compound & theory & remark & electron barrier [eV] \\
\hline
Er$_5$Si$_3$ on an InGaAs$_2$(110) substrate & ML-r2SCAN with HSE06 band edges & this method failed a lab check; 4f levels left out & -0.18 \\
CuTe on a Si(111) substrate, with C segregation & ML-r2SCAN with HSE06 band edges & this method failed a lab check & 0.46 \\
Mo3Si on 4H-SiC(000-1) & ML-r2SCAN with HSE06 band edges & this method failed a lab check & 1.44 \\
LaOs$_2$ on a diamond(111) substrate & ML-r2SCAN with HSE06 band edges & this method failed a lab check & 3.96 \\
ZrPt$_3$ on a GaAs(110) substrate & ML-r2SCAN with HSE06 band edges & this method failed a lab check & 0.58 \\
LaGa2 on InP(001) & ML-r2SCAN with HSE06 band edges & this method failed a lab check & 0.08 \\
Nb$_3$Sb on a SiGe(110) substrate & ML-r2SCAN with HSE06 band edges & this method failed a lab check & 0.57 \\
Pd2Ga on F-terminated diamond(001) & ML-r2SCAN with HSE06 band edges & this method failed a lab check & 1.40 \\
ZrNi$_3$ on an AlSb(001) substrate & ML-r2SCAN with HSE06 band edges & this method failed a lab check & 0.92 \\
LaSe on an AlGaN$_2$(10$\bar{1}$0) substrate & ML-r2SCAN with HSE06 band edges & this method failed a lab check & 1.56 \\
Rh$_2$Sn on a H-terminated diamond(111) substrate & ML-r2SCAN with HSE06 band edges & this method failed a lab check & 4.77 \\
MoB on a ZnSe(110) substrate & ML-r2SCAN with HSE06 band edges & this method failed a lab check & 0.85 \\
Ta on β-Ga2O3(001) & ML-r2SCAN with HSE06 band edges & this method failed a lab check & 0.01 \\
ScRe2 on diamond(001) & ML-r2SCAN with HSE06 band edges & this method failed a lab check & 3.92 \\
Ti$_3$Cu$_4$ on a ZnO(10$\bar{1}$0) substrate & ML-r2SCAN with HSE06 band edges & this method failed a lab check & -0.26 \\
VIr on GaAs(110) & ML-r2SCAN with HSE06 band edges & this method failed a lab check & 0.53 \\
W$_2$B on a β-Ga$_2$O$_3$(010) substrate & ML-r2SCAN with HSE06 band edges & this method failed a lab check & 0.43 \\
MoNi$_3$ on a 4H-SiC(000$\bar{1}$) substrate & ML-r2SCAN with HSE06 band edges & this method failed a lab check & 1.38 \\
TiPdGe on an InAs(001) substrate & ML-r2SCAN with HSE06 band edges & this method failed a lab check & -0.41 \\
LaGa$_2$ on a GaN(000$\bar{1}$) substrate & ML-r2SCAN with HSE06 band edges & this method failed a lab check & 1.02 \\
TaIr3 on β-Ga2O3(-201) & ML-r2SCAN with HSE06 band edges & this method failed a lab check & 0.37 \\
Pt$_3$Te$_4$ on a Si(111) substrate, with Ag segregation & ML-r2SCAN with HSE06 band edges & this method failed a lab check & 0.71 \\
PtGe on an AlN(000$\bar{1}$) substrate & ML-r2SCAN with HSE06 band edges & this method failed a lab check & 2.76 \\
HfNi$_2$Si$_2$ on a diamond(111) substrate & ML-r2SCAN with HSE06 band edges & this method failed a lab check & 4.30 \\
Ta$_2$C on a Ge(111) substrate & ML-r2SCAN with HSE06 band edges & this method failed a lab check & 0.52 \\
Ba on a GaN(10$\bar{1}$0) substrate & ML-r2SCAN with HSE06 band edges & this method failed a lab check & 0.92 \\
HfSi on a c-BN(001) substrate & ML-r2SCAN with HSE06 band edges & this method failed a lab check & 3.26 \\
ZrMo2 on Si(110) & ML-r2SCAN with HSE06 band edges & this method failed a lab check & 0.35 \\
ScGe on a GaP(001) substrate & ML-r2SCAN with HSE06 band edges & this method failed a lab check & 0.90 \\
Ni$_3$Ge on a ZnO(0001) substrate & ML-r2SCAN with HSE06 band edges & this method failed a lab check & 0.33 \\
Cr$_3$Ga on a GaN(10$\bar{1}$0) substrate & ML-r2SCAN with HSE06 band edges & this method failed a lab check & 0.96 \\
NbGa$_3$ on a c-BN(001) substrate & ML-r2SCAN with HSE06 band edges & this method failed a lab check & 3.10 \\